Surrogate-model predictions

[surrogate HSE06] diamond cubic Si (Fd-3m), interstitial H next to interstitial Na: binding energy of the complex (> 0 is attractive) for p-type limit, E_F = E_v = -0.32 eV
[ML-estimated HSE06] wurtzite aluminium nitride (No. 186), Lu atom occupying an Al lattice site next to a Mg atom occupying an Al lattice site: binding energy of the complex (> 0 is attractive) for n-type limit, E_F = E_c = -0.01 eV
[ML-r2SCAN] bcc columbium (No. 229), diffusion of the Au_{Nb}-V_{Nb} complex: migration barrier = 1.24 eV
[ML-predicted HSE06] zincblende gallium monoarsenide (No. 216), F atom occupying an As lattice site next to a Sn atom occupying a Ga lattice site: binding energy of the complex (> 0 is attractive) for neutral pair from neutral constituents = 0.98 eV
[ML-predicted HSE06] diamond-cubic germanium (No. 227), Si hopping between interstitial positions, charge state 0: migration barrier = 0.69 eV
[estimated HSE06] 4H-carborundum, Sn atom occupying a Si lattice site next to a Ti atom occupying a Si lattice site: binding energy of the complex (> 0 is attractive) for Sn_{Si}^0 + Ti_{Si}^-1 ⇌ (Sn_{Si}-Ti_{Si})^-1 = -0.01 eV
[estimated HSE06] β-trisilicon tetranitride, Ga atom occupying a N lattice site next to a Hf atom occupying a Si lattice site: binding energy of the complex (> 0 is attractive) for Ga_{N}^+4 + Hf_{Si}^0 + h⁺ ⇌ (Ga_{N}-Hf_{Si})^+5 = 1.63 eV
[surrogate HSE06] fluorite calcium difluoride, Ca-on-F antisite defect next to an interstitial Cr atom: binding energy of the complex (> 0 is attractive) for Ca_{F}^+1 + Cr_{i}^+1 ⇌ (Ca_{F}-Cr_{i})^+2 = 0.56 eV
[ML-HSE06] beta-gallium sesquioxide, interstitial Cu atom next to an interstitial vanadium atom (remark: shallow levels aren't counted): charge-state transition level (0/-1) referenced to the VBM = 4.14 eV
[surrogate HSE06] corundum (aluminum(III) oxide), Li atom occupying an Al lattice site next to a Mg atom occupying an Al lattice site (remark: shallow levels aren't counted): charge-state transition level (+2/+1) referenced to the VBM = 0.1 eV
[surrogate HSE06] hafnium zirconate (No. 7), Be atom occupying a Zr lattice site next to a Ti atom occupying a Hf lattice site, an ordered alloy (remark: shallow levels aren't counted): charge-state transition level (-1/-2) referenced to the VBM = 1.35 eV
[ML-predicted HSE06] cubic scandium sesquioxide (No. 206), Mo atom occupying a Sc lattice site next to an Y atom occupying a Sc lattice site (remark: shallow levels aren't counted): charge-state transition level (0/-1) referenced to the VBM = 5.03 eV
[ML-predicted HSE06] diamond (carbon), substitutional Al atom next to an interstitial O atom: binding energy of the complex (> 0 is attractive) for neutral pair from neutral constituents = 2.07 eV
[estimated HSE06] monoclinic zirconium(IV) oxide (No. 14), interstitial Cr atom next to a native O interstitial: binding energy of the complex (> 0 is attractive) for Cr_{i}^+3 + O_{i}^+1 ⇌ (Cr_{i}-O_{i})^+4 = -0.31 eV
[ML-estimated HSE06] rhombohedral lanthanum aluminium oxide, N atom occupying an O lattice site next to a P atom occupying a La lattice site (remark: shallow levels aren't counted): charge-state transition level (+6/+5) referenced to the VBM = 0.06 eV
[ML-predicted HSE06] cubic boron monoarsenide (No. 216), Ga atom occupying a B lattice site next to an interstitial H atom: binding energy of the complex (> 0 is attractive) for Ga_{B}^0 + H_{i}^+1 ⇌ (Ga_{B}-H_{i})^+1 = 0.24 eV